Surrogate-model predictions

## α-quartz SiO2, single N interstitial adjacent to a single S atom replacing O
ML-estimated HSE06 results
fixed-charge binding energy for S_O(0) + N_i(-1) → S_O–N_i(-1): 0.39 eV

## SnO2 (space group P42/mnm), Cu migration by the vacancy mechanism, rutile, on Sn's site, paired with a vacancy of Sn, charge -6
surrogate r2SCAN results
long-range migration barrier: 1.89 eV

## TiO2 (space group P42/mnm), migration of interstitial Se, rutile, charge -2
ML-estimated HSE06 results
migration barrier: 1.41 eV

## GaN (space group P63mc), interstitial silver diffusion, wurtzite, charge +1
ML-predicted r2SCAN results
energy barrier for diffusion (excluding formation): 0.8 eV

## silicon, Fe at an interstitial site and Se on the Si sublattice side by side
surrogate HSE06 results
remark: shallow levels aren't counted
+2/+1 level, VBM-referenced: 0.47 eV

## HfZrO4 (space group Pc), V_Zr vacancy beside substitutional Zn on the Zr sublattice, an ordered alloy
estimated HSE06 results
fixed-charge binding energy for Zn_Zr(-2) + v_Zr(-4) → Zn_Zr–v_Zr(-6): -0.76 eV

## rutile GeO2, +3 state of interstitially diffusing Mn
ML-estimated HSE06 results
kinetic barrier to long-range diffusion: 1.06 eV

## 2H-WSe2 (space group P63/mmc), Zn_W-Zn_W pair
ML-estimated HSE06 results
remark: shallow levels aren't counted
-1/-2 level below the conduction band minimum: 0.72 eV

## zinc-blende GaAs (space group F-43m), Ga substituting for As next to an extra K atom between lattice sites
ML-predicted HSE06 results
remark: shallow levels aren't counted
+1/0 ionization level above the VBM: 0.2 eV

## zinc-blende SiGe, nearest-neighbor pair of an O_i interstitial and a Be_i interstitial, an ordered alloy
ML-HSE06 results
complex binding energy with E_F at the valence band's top: 0.53 eV

## hexagonal La2O3, phosphorus in place of one lanthanum atom beside boron substituting for lanthanum
ML-HSE06 results
binding energy (Fermi level at the conduction band's bottom): 0.18 eV

## baddeleyite (ZrO2), nearest-neighbour configuration of a single Si atom replacing Zr and the W_Zr substitutional defect
estimated HSE06 results
remark: shallow levels aren't counted
transition level above valence band (0/-1): 4.74 eV

## fluorite CaF2, In on the Ca sublattice and an extra N atom between lattice sites on neighbouring sites
ML-HSE06 results
remark: shallow levels aren't counted
transition level for +2/+1 relative to the VBM: 3.12 eV

## zinc-blende ZnS, mobile interstitial Co [0]
estimated r2SCAN results
rate-limiting migration barrier: 0.4 eV

## polar orthorhombic HfO2 (space group Pca21), Mn atom occupying a Hf site next to W at a Hf site
surrogate HSE06 results
binding energy (positive if they attract) (Mn_Hf(-3) + W_Hf(-3) → Mn_Hf–W_Hf(-6)): -0.86 eV

## AlAs (space group F-43m), interstitial Zn diffusion, zinc-blende, charge +2
ML-predicted HSE06 results
rate-limiting migration barrier: 0.57 eV

## 3C-SiC, Ge on Si's site next to Zn on C's site
surrogate HSE06 results
binding energy (positive if they attract) (between neutral defects): 0.16 eV

## β-Ga2O3, Sr on the Ga sublattice and interstitial O side by side
ML-estimated HSE06 results
equilibrium binding energy at the conduction band's bottom: 0.07 eV

## InGaZnO4 (space group P2/m), B_In-Lu_In pair, an ordered alloy
ML-HSE06 results
binding energy (positive if they attract) (between neutral defects): 0.21 eV

## rock-salt MgO, substitutional Y on the Mg site directly beside the V_O defect
surrogate HSE06 results
binding energy (positive if they attract) (Fermi level at the valence band's top): -1.14 eV

## ZB InP, substitutional Ta impurity at the In site neighboring vanadium at an interstitial site
ML-estimated HSE results
binding energy (positive if they attract) (Ta_In(0) + vanadium_i(0) → Ta_In–vanadium_i(0)): 0.8 eV

## rock-salt TiC, Re_C + V_C complex
ML-predicted r2SCAN results
migration barrier: 4.52 eV

## wurtzite ZnO, B_Zn-Nb_Zn pair
ML-estimated HSE06 results
energy released by the reaction B_Zn(+1) + Nb_Zn(+3) → B_Zn–Nb_Zn(+4): -0.85 eV

## sapphire (Al2O3), complex of As in place of one O atom and substitutional Ti on the Al sublattice
ML-predicted HSE06 results
remark: shallow levels aren't counted
transition level for -1/-2 relative to the VBM: 6.88 eV